Q: What does ML-r2SCAN+rVV10 give for a film of Au (001) on SrHfO₃ (001) (remark: this method failed a lab check)?
A: The reversible work per unit area to separate the interface into two free surfaces is 1.00 J m⁻².

Task: estimate the ML-r2SCAN+rVV10 result for Cr₂GeS₄(100) [Pnma] (from the bulk band edges).
Answer: ionisation energy 5.42 eV